* Ru$_7$Co in Fm$\bar{3}$m: ML-r²SCAN magnetization 0.043 T
* AuFe$_{14}$Ge in Cmmm: ML-r²SCAN magnetization 2.228 T
* CoCr2Ge in Fm-3m: ML-r²SCAN magnetization 0.577 T
* MnSrSiO$_5$ in Cmce: ML-r2SCAN+U magnetization 0.001 T